crystal, symmetry, theory, effective mass (holes) [m₀]
monoclinic CuNbO3(CO2), "C2/m, monoclinic", ML-r²SCAN, 11